The ML-estimated volume per atom V₀ characteristic of tetragonal Na4ThS4O16 [I41/a, No. 88] is 12.89 Å³/atom.